Predictions of a model fitted to DFT for real and hypothetical materials (not first-principles results).

[ML-r2SCAN+D3] amorphous gallium-silicon-arsenic-selenium (10 at.% Ga, 2 at.% Si, 23 at.% As and 65 at.% Se) (remark: a learned potential made the glass): estimated bandgap without tail states = 1.59 eV
[ML-r²SCAN] BaIr₃(BO₃)₄ (space group No. 10): estimated energy band gap = 0.00 eV
[ML-r²SCAN] La₂MgTaSi₆ (space group No. 9): compression modulus = 94 GPa
[ML-r²SCAN] YRu₄Sb₁₂ (space group No. 204), pair of Ru_Sb and Sb_Ru antisite defects, charge: 0: ΔE for site exchange of a nearby atom pair = 3.54 eV
[ML-r2SCAN+rVV10 with HSE06 band edges] BiOF(001) (P4/nmm)/ZnAs₂(010) (P2₁/c) junction: valence band offset Ev(BiOF) − Ev(ZnAs₂) = -3.51 eV
[ML-r²SCAN] Ba8GaN2 (space group C2/m), (100) surface: E_surf = 0.24 J/m^2
[ML-r2SCAN+rVV10] BaScAgSe2S (space group Cmcm), (010) surface, from the bulk band edges: IP = 2.95 eV
[ML-r²SCAN] Y₄MnOSe₆ (space group No. 186) (remark: without LO-TO splitting): maximum zone-center phonon frequency (no LO-TO splitting) = 395 cm^-1